Predictions of a model fitted to DFT for real and hypothetical materials (not first-principles results)

With ML-r2SCAN+rVV10, we obtain for monolayer Bi2Te3 on Co(0001) a work of separation without relaxation of 1.4 J m-2.

Calculations on ML Bi₂Se₃ supported on Au(100) with ML-r2SCAN+rVV10 yield a work of separation without relaxation of 0.8 J m-2.

Calculations on monolayer PtSe2 on ZrC(100) with ML-r2SCAN+rVV10 yield a work of separation without relaxation of 0.8 J m-2.

Calculations on monolayer PtSe2 on Ag(111) with ML-r2SCAN+rVV10 yield a work of separation without relaxation of 0.9 J m-2.

Calculations on ML WSSe (S side down) supported on Ta(111) with ML-r2SCAN+rVV10 yield a work of separation without relaxation of 2.2 J m-2.

Calculations on ML GaTe supported on Pd(110) with ML-r2SCAN+rVV10 yield a work of separation without relaxation of 1.6 J m-2.

With ML-r2SCAN+rVV10, we obtain for ML Sb₂Te₃ supported on Bi(011̄2) a work of separation without relaxation of 0.4 J m-2.

With ML-r2SCAN+rVV10, we obtain for monolayer GeS on Al(111) a work of separation without relaxation of 0.6 J m-2.

Calculations on ML WSi₂N₄ supported on Nb(110) with ML-r2SCAN+rVV10 yield a work of separation without relaxation of 0.5 J m-2.

Calculations on ML GeS supported on Pb(100) with ML-r2SCAN+rVV10 yield a work of separation without relaxation of 0.4 J m-2.

With ML-r2SCAN+rVV10, we obtain for monolayer WSi2N4 on NiSi2(111) a work of separation without relaxation of 0.3 J m-2.

With ML-r2SCAN+rVV10, we obtain for ML ZrNCl supported on Re(0001) a work of separation without relaxation of 0.5 J m-2.

Calculations on ML HfS₂ supported on TiSe₂ with ML-r2SCAN+rVV10 yield a work of separation without relaxation of 0.3 J m-2.

Calculations on ML MoSSe (Se side down) supported on Mg(0001) with ML-r2SCAN+rVV10 yield a work of separation without relaxation of 0.5 J m-2.

With ML-r2SCAN+rVV10, we obtain for monolayer GeS on Co(0001) a work of separation without relaxation of 2.5 J m-2.

Calculations on ML MoSe₂ supported on Pt(100) with ML-r2SCAN+rVV10 yield a work of separation without relaxation of 1.4 J m-2.